All results below come from a machine-learned surrogate that estimates what the named method would give; none is a calculation or measurement. Some random noise has been added.

System: an overlayer of Pb(001) on molybdenum disilicide-type WSi2(110) with F at a dose of 9.2e14 cm^-2 at the buried interface (remark: this method has passed no lab check, and failed one on pairs that react); functional: ML-estimated r2SCAN+rVV10; work of separation (relaxed separated slabs minus the joined interface, per unit area, with the impurity on its preferred side): 0.74 J/m2.
For a system consisting of Mo(110) on Ti-ended PbTiO3(100) (tetragonal perovskite structure) with N impurities at 4.6e14 cm⁻² trapped beneath the film (remark: this method failed a lab check: a work of adhesion's change between two substrates), the ML-estimated r2SCAN+rVV10 relaxed adhesion energy (work per area to split the interface, minimized over which surface keeps the impurity) is 1.3 J/m².
The ML-estimated r2SCAN+rVV10 result for the separation energy per unit area (after relaxation, impurity kept on the side that minimizes the energy) of a layer of Ag(111) on a substrate of Ta3N5(011) (pseudobrookite structure) with an amount of Al equivalent to 0.87 ML sandwiched between them (remark: this method failed its lab check) is about 1.8 J/m².
Estimated interfacial work of separation for the In(101)-on-ZrO2(101) (tetragonal zirconia structure) interface carrying 6.2 Al atoms per square nanometre (remark: this method failed a lab check: a work of adhesion's change between two substrates) (ML-estimated r2SCAN+rVV10): 1.11 J/m2.
In the case of Y(0001) on MgO(001) (rock salt structure) with Cl at an areal density of 11.9 nm^-2 trapped beneath the film (remark: this method failed a lab check: a work of adhesion's change between two substrates), the relaxed film-substrate work of separation from ML-estimated r2SCAN+rVV10 is 0.78 J/m².
According to ML-estimated r2SCAN, the relaxed separation energy per unit area for a layer of K(110) on a substrate of Hf-ended aluminium diboride-type HfB2(0001) with F impurities at 1.1e15 cm⁻² sandwiched between them (remark: not checked against measurements) equals 0.4 J/m².
Note that the ML-estimated r2SCAN relaxed adhesion energy (work per area to split the interface, minimized over which surface keeps the impurity) for Cu(001) on TaN(001) (rock salt structure) with 0.50 ML of Mn where the two meet (remark: not checked against measurements) is 3.22 J/m².
The short answer is that the ML-estimated r2SCAN relaxed separation work (lower of the values for leaving the impurity on the film or on the substrate) for the Tl(0001)/FeSi-type CoSi(001) interface with B at 0.44 monolayer coverage (remark: not checked against measurements) is 1.1 J/m2.
Modelling the Pd(111)-on-monoclinic tungsten trioxide-type WO3(010) interface carrying 4.5 atoms of O per square nanometre (remark: this method failed a lab check: a work of adhesion's change between two substrates) with ML-estimated r2SCAN+rVV10, one finds that the relaxed separation work (lower of the values for leaving the impurity on the film or on the substrate) is about 0.4 J/m2.
[ML-estimated r2SCAN+rVV10] The work of adhesion (energy per area to part the interface into relaxed surfaces, leaving the impurity where the energy is lower) for an interface holding P at 0.38 monolayer coverage between Au(111) and C49-type TiSi2(001) (remark: this method has passed no lab check, and failed one on pairs that react) is 1.2 J/m2.
In this work, the work of separation (relaxed separated slabs minus the joined interface, per unit area, with the impurity on its preferred side) for Sn(100) deposited over 13.8 C atoms per square nanometre on ZnAl2O4(001) (spinel structure) (remark: this method failed a lab check: a work of adhesion's change between two substrates) at the ML-estimated r2SCAN+rVV10 level is 0.6 J/m².
The relaxed separation work (lower of the values for leaving the impurity on the film or on the substrate) that ML-estimated r2SCAN+rVV10 assigns to the interface between In(101) and β-gallia-type Al2O3(100) containing B at a coverage of 1/2 ML (remark: this method failed a lab check: a work of adhesion's change between two substrates) is about 0.5 J/m².
Question: For the CuPd(110)-on-rutile-type MgF2(101) interface carrying Mn at a coverage of 2/3 ML (remark: this method failed a lab check: a work of adhesion's change between two substrates), what is the relaxed work of adhesion in ML-estimated r2SCAN+rVV10? Answer: 1.0 J/m².
If ML-estimated r2SCAN+rVV10 is used for the TiN(001)/Al-ended 211 MAX-type Ti2AlC(0001) interface after the addition of 11.4 H atoms per square nanometre (remark: this method has passed no lab check, and failed one on pairs that react), the resulting work of separation after relaxation is 1.3 J/m².
Using ML-estimated r2SCAN, we find that the relaxed work of separation for MoC(10-11) (tungsten carbide structure) coated with K(110), with C at a coverage of 2.17 ML at the boundary (remark: not checked against measurements) is about 0.9 J/m2.
[ML-estimated r2SCAN] The relaxed separation work for the interface between In(101) and orthorhombic perovskite-type LaGaO3(120) containing 8.8 atoms/nm² of C (remark: not checked against measurements) is 0.4 J/m².
Result for In(101) deposited over 6.4 atoms of B per square nanometre on VSi-ended V3Si(001) (A15 structure) (remark: not checked against measurements), ML-estimated r2SCAN level, relaxed work of separation: about 1.54 J/m2.
